According to ML-r2SCAN, orthorhombic NaScZrO4 (Pmc2_1) (remark: without LO-TO splitting) has a highest-frequency Γ mode without LO–TO splitting of 741 cm^-1.